Ta₂InSnSe₄ in R3m by ML-r2SCAN+rVV10 -> plasma frequency 3.11 eV
Ge11Si18As3 in P1 by ML-r²SCAN -> plasma frequency 1.70 eV
ScP₂O₆ in P4₂/mnm by ML-r2SCAN, from the Fermi surface -> mean intraband plasma frequency 1.95 eV
La₆GeAs₂S₃ in C2/m by ML-r2SCAN+rVV10 -> plasma frequency 3.50 eV